Provenance: each value below was estimated by a machine-learned model emulating the named method, and none was calculated or measured. Some random noise has been added.

Entry for a layer of Cu(111) on a substrate of anti-CdI2-type Ta2C(01-12) with C impurities at 1.2e15 cm⁻² sandwiched between them (remark: not checked against measurements): ML-r2SCAN work of separation = 1.5 J/m².
Note on an interface between VRh3 and Si(111) containing interstitial N (remark: an idealized interface): segregation energy (energy change on moving the dopant from inside the semiconductor to its most stable interface site) with ML-r2SCAN is -1.3 eV.
Next is SiGe with the Zr_Ge substitutional defect sitting right next to an interstitial Pd atom, where ML-HSE06 puts the binding energy (separated minus paired, all defects neutral) at about 1.78 eV.
The ML-HSE06 functional places the neutral-state binding energy for Nb occupying one Si site and the B_i defect on neighbouring sites in Si at 2.2 eV.
The ML-HSE06 prediction for the defect-pair binding energy (all species neutral, positive for attraction) of one Cu atom in place of a host Mo atom directly beside Na at an interstitial site in bulk 2H-MoS2 is 1.20 eV.
Next is the Cr(110)/SiO2(111) (α-cristobalite structure) interface with 0.61 ML of Al (remark: not checked against measurements), where ML-r2SCAN puts the relaxed film-substrate work of separation at 1.6 J/m2.
Entry for Zn at an interstitial site as a nearest neighbour of Pt on the Ga sublattice in GaSb (F-43m): ML-HSE06 neutral-pair binding energy (positive when the pair is more stable than its separate neutral parts) = 1.3 eV.
Result for the Li(110)/TaN-ended Ta2N(-12-11) (ε-Fe2N structure) interface with 1.17 ML of C (remark: not checked against measurements), ML-r2SCAN level, relaxed interfacial work of separation: 2.33 J/m2.
At the ML-r2SCAN level, the segregation energy (energy change on moving the dopant from inside the semiconductor to its most stable interface site) for Ga substituting for Si at the interface of TaRh3 on Si(001) (remark: an idealized interface) is about -0.9 eV.
System: the Ba(110)/bixbyite-type Sc2O3(110) interface after the addition of an amount of S equivalent to 1/2 ML (remark: not checked against measurements); functional: ML-r2SCAN; relaxed separation work: 0.8 J/m².
Next is the Au interstitial held at a vacancy with four P on neighbouring lattice sites in Ge, where ML-HSE06 puts the attachment energy (one extra neutral interstitial joining a neutral cluster, positive if bound) at about 4.0 eV.
Estimated interfacial segregation energy for an interstitial H atom at the interface that SiGe(001) forms with Os (remark: an idealized interface) (ML-r2SCAN): -1.3 eV.
ML-HSE06 puts the incremental interstitial binding energy for one Zn atom in an interstitial position held at a vacant site bordered by four S in substitutional positions in Ge (Fd-3m) (remark: all defects neutral) at about 1.88 eV.
For substitutional Ga on the Si site where IrO2 meets Si(110) (remark: an idealized interface), the bulk-to-interface segregation energy at the ML-r2SCAN level of theory is about -0.64 eV.
This section concerns the Ca(111)/Ti-ended Ti2AlC(0001) (211 MAX structure) interface with Si at an areal density of 8.3 nm^-2 (remark: this method has passed no lab check, and failed one on pairs that react), whose relaxed film-substrate work of separation in ML-r2SCAN+rVV10 is 2.59 J/m2.
